Machine-learning estimates, not calculations

YPt$_{3}$(100) on top of ZnGa$_{2}$Te$_{4}$(100)
functional: ML-r2SCAN+rVV10
remark: this method failed a lab check: work of separation
work of separation W$_{sep}$: 2.34 J m⁻²

Ir$_{3}$Si$_{4}$(100) on top of Ta$_{2}$B(101)
functional: ML-r2SCAN+rVV10
work of separation W$_{sep}$: 4.92 J m⁻²